Estimates from a network trained on simulations for materials that may not exist (not first-principles results).

Task: estimate the ML-r²SCAN with HSE06 band edges result for Si vacancy in Mg2Si2As3P in C2 (in the growth that favours it most) (remark: further charges may be stable).
Answer: energy of defect formation with the Fermi level at the gap centre 2.42 eV

Task: estimate the ML-HSE06+SOC result for the In0.5625Al0.4375As0.9375Sb0.0625/InP heterojunction, coherently strained to (110)-oriented GaSb (remark: this method failed a lab check).
Answer: barrier height for holes going from In0.5625Al0.4375As0.9375Sb0.0625 to InP 0.23 eV

Q: What does ML-RPBE give for the (111) Y10CuGeP6C surface in P4/mmm?
A: The hydrogen adsorption energy calculated with the RPBE functional is -0.71 eV.

Task: estimate the ML-r²SCAN+rVV10 with HSE06 band edges result for a film of tetragonal Nb3B2 (110) on cubic YPtSb (110) (remark: this method failed a lab check).
Answer: n-type Schottky barrier height 0.64 eV

Q: What does ML-r²SCAN+rVV10 give for Nb–La–Si–O glass (16.1 at.% Nb, 13.8 at.% La, 3 at.% Si and 67.1 at.% O) (remark: a learned potential made the glass)?
A: The elastic modulus is 75 GPa.

Task: estimate the ML-DFT-r2SCAN result for the (31-2) La3YTe6 surface in P21/c.
Answer: ionization potential 5.20 eV

Q: What does ML-DFT-r2SCAN give for crystalline Hf3VN4/amorphous ZrO2, interfacial oxygen 7 nm⁻² (remark: a learned potential made the glass)?
A: The unrelaxed W_sep is 5.17 J/m².

Task: estimate the ML-r²SCAN+rVV10 result for KAsTeS in Cc.
Answer: effective mass (holes) 1.10 m0

Task: estimate the ML-RPBE result for the (010) surface of PuPdAl in Imma.
Answer: OH adsorption energy (RPBE) -1.55 eV

Q: What does an ML model of a learned potential give for Si–Mg–O glass (20.3 at.% Si, 19.5 at.% Mg and 60.2 at.% O)?
A: The mass density (ρ) is 2.60 g cm⁻³.

Q: What does ML-r²SCAN+rVV10 give for K2Th2S5 in P2/m?
A: The effective mass (holes) is 1.86 m0.

Task: estimate the ML-DFT-r2SCAN result for La–Zr–O glass (23 at.% La, 14.1 at.% Zr and 62.8 at.% O) (remark: a learned potential made the glass).
Answer: total dielectric constant (electronic + ionic) 25.3

Q: What does ML-r²SCAN+rVV10 give for amorphous Hf61La30Ti9 oxide (remark: a learned potential made the glass)?
A: The energy of formation ΔEf is -3.73 eV atom⁻¹.

Task: estimate the ML-r²SCAN with HSE06 band edges result for H in an interstitial position in BaGa2Ge2O8 in P21/c (Δμ at the growth limit of lowest defect ΔHf) (remark: further charges may be stable).
Answer: energy of defect formation with the Fermi level at the gap centre 0.20 eV

Q: What does ML-DFT-r2SCAN give for Hf4TaMnSn2Ge2 in C2/m?
A: The formation energy per atom is -0.43 eV atom⁻¹.

Q: What does ML-r²SCAN+D3 give for amorphous Ga29Se40Te31 (remark: a learned potential made the glass)?
A: The per-atom formation energy is -0.32 eV atom⁻¹.

Task: estimate the ML-DFT-r2SCAN result for a neutral vacancy on the Ba sublattice in Ba2SrO5 in Pnma (Ba-rich).
Answer: E_form 7.24 eV

Q: What does ML-r²SCAN+rVV10, quasi-harmonic to first order give for La5SiBi2 in Pnma?
A: The direction-averaged linear expansion coefficient αL(300 K) computed with the r2SCAN functional is 11.0 ppm/K.

Q: What does ML-DFT-r2SCAN give for BaYMgTaO6 in F-43m?
A: The average electron effective mass is 1.24 m0.

Task: estimate the ML-DFT-r2SCAN result for non-crystalline ZrTiRhP (atomic ratio Zr:Ti:Rh:P = 36:24:23:17) (remark: a learned potential made the glass).
Answer: mass density (ρ) 6.77 g cm⁻³

Q: What does ML-DFT-r2SCAN give for amorphous Si59C41 at 2.223 g/cm³ (remark: a learned potential made the glass)?
A: The total dielectric constant (electronic + ionic) is 13.8.

Q: What does an ML model of the study of adsorption in HSE06+D4 (starting from r²SCAN+rVV10's structures) give for the (001) Zn3O(SO4)2 surface in P21/m?
A: The E_ads of CO (HSE06+D4) is -0.43 eV.

Q: What does ML-DFT-r2SCAN give for V2Be3Si in R-3m?
A: The predicted band gap Eg is 0.00 eV.

Task: estimate the ML-r²SCAN+U result for ZnCu3S2O8 in R-3.
Answer: predicted band gap Eg 0.60 eV